Machine-learning estimates (not simulated directly).

According to ML-r2SCAN+rVV10 with HSE06 band edges, a N_S center in platinum(IV) sulfide (P-3m1, No. 164) (remark: further charges may be stable) has a (0/-) thermodynamic transition level below the conduction band edge of 0.4 eV.
According to ML-r2SCAN+rVV10 with HSE06 band edges, vanadium incorporated on the Mo sublattice in ordered MoSe0.5S1.5 (Pm, No. 6) (remark: further charges may be stable) has a (0/-) thermodynamic transition level below the conduction band edge of 1.2 eV.